# Approximate values from a learned model for known or invented materials

| Crystal | Symmetry | Functional | Result |
|---|---|---|---|
| Ca2 Ga1 O6 Sb1 | R3 | ML-r2SCAN+rVV10 | effective mass of a hole (m*_h) 3.8 m_e |
| B2 O3 | Imm2 | ML-r2SCAN+U | effective mass of a hole (m*_h) 2.14 m_e |
| F6 Pt1 Tc1 | R-3 | ML-r²SCAN | effective mass of a hole (m*_h) 5.8 m_e |
| Ca1 O3 S1 | Ama2 | ML-r²SCAN | effective mass of a hole (m*_h) 2.70 m_e |
| H8 O2 S2 Si7 | P-4b2 | ML-r2SCAN+rVV10 | effective mass of a hole (m*_h) 2.61 m_e |
| Ge2 O17 Rh2 V4 | Fdd2 | ML-r²SCAN | effective mass of a hole (m*_h) 5.9 m_e |
| HgZn7Se8 | F-43m | ML-HSE06 with spin-orbit coupling where it matters, averaged at 300 K, over all directions | average hole effective mass (HSE06) 0.68 m_e |
| Al6 F35 K6 Li1 Nb2 | C2 | ML-r²SCAN | effective mass of a hole (m*_h) 43 m_e |
| Al2 Br5 Yb1 | C2/c | ML-r2SCAN+U | effective mass of a hole (m*_h) 21.3 m_e |
| Al2 Mn1 O6 Ti1 | P1 | ML-r2SCAN+U | effective mass of a hole (m*_h) 9.4 m_e |
| C16H14Br2N2 | P-1 | ML-r2SCAN+rVV10 | effective mass of a hole (m*_h) 5.6 m_e |
| Ba9 C6 Cl1 N2 O6 P2 | P-1 | ML-r2SCAN+rVV10 | effective mass of a hole (m*_h) 4.2 m_e |
| As1 In1 Rb2 Te1 | Pbcm | ML-r2SCAN+rVV10 | effective mass of a hole (m*_h) 1.20 m_e |
| F1 Ho3 O10 Si2 Zr1 | P21/m | ML-r²SCAN | effective mass of a hole (m*_h) 4.4 m_e |
| KSr3PaB2O9 | P4nc | ML-r²SCAN | effective mass of a hole (m*_h) 2.22 m_e |
| As6 K2 O21 Se3 Zn8 | R3 | ML-r²SCAN | effective mass of a hole (m*_h) 10.0 m_e |
| Bi9 Ga15 Mo4 Ru2 S44 | Pmc21 | ML-r²SCAN | effective mass of a hole (m*_h) 6.9 m_e |
| H7 Sr3 Tc1 | Cmce | ML-r²SCAN | effective mass of a hole (m*_h) 5.7 m_e |
| C7H6BrN5 | P-1 | ML-r2SCAN+rVV10 | effective mass of a hole (m*_h) 7.0 m_e |
| La1 Np1 S4 Tl2 | P2/m | ML-r2SCAN+rVV10 | effective mass of a hole (m*_h) 1.85 m_e |
| Br1 C13 Cs10 N3 O2 | P-1 | ML-r2SCAN+rVV10 | effective mass of a hole (m*_h) 9.5 m_e |
| H2 I1 K1 S1 | Pmma | ML-r2SCAN+rVV10 | effective mass of a hole (m*_h) 1.51 m_e |
| K8 Na2 O44 U11 W2 | P-1 | ML-r²SCAN | effective mass of a hole (m*_h) 6.4 m_e |
| Ag2 Cd1 Se6 Si1 Sn1 Te1 | Cm | ML-r2SCAN+rVV10 | effective mass of a hole (m*_h) 0.95 m_e |
| C1 Cl2 N2 Sr2 | C2/m | ML-r²SCAN | effective mass of a hole (m*_h) 4.1 m_e |
| Zn2AsI | Pmmn | ML-r2SCAN+rVV10 | effective mass of a hole (m*_h) 0.37 m_e |
| As6 O11 Ra2 | P1 | ML-r²SCAN | effective mass of a hole (m*_h) 4.9 m_e |
| Ca2 H6 Ni1 O6 | P21/c | ML-r2SCAN+U | effective mass of a hole (m*_h) 7.5 m_e |
| Y17Al3Ni2O32 | P-1 | ML-r2SCAN+U | effective mass of a hole (m*_h) 12.5 m_e |
| Hg1 O11 Ta4 | C2/c | ML-r²SCAN | effective mass of a hole (m*_h) 2.93 m_e |
| Cs2Ce2Se5 | Pmmm | ML-r2SCAN+rVV10 | effective mass of a hole (m*_h) 1.37 m_e |
| C26H31N3O6 | P1 | ML-r²SCAN | effective mass of a hole (m*_h) 14.4 m_e |